Within ML-r²SCAN shifted to the HSE06 gap, Cs2Ba2Si2O7 (space group P1, #1) is found to have a direct optical absorption coefficient α at λ = 589 nm of 0.0 per μm.
Within ML-r²SCAN shifted to the HSE06 gap, HfSeS (space group P4/nmm, #129) is found to have a direct optical absorption coefficient α at λ = 589 nm of 5.0 per μm.